Predictions of a model fitted to DFT for materials that may not exist (not simulated directly)

PdTa on amorphous SiO2
functional: ML-r²SCAN
remark: a learned potential made the glass
unrelaxed work of separation: 0.9 J/m²

crystalline TaYN$_{2}$ on top of Al$_{2}$O$_{3}$
functional: ML-r²SCAN
remark: a learned potential made the glass
unrelaxed work of separation: 1.7 J/m²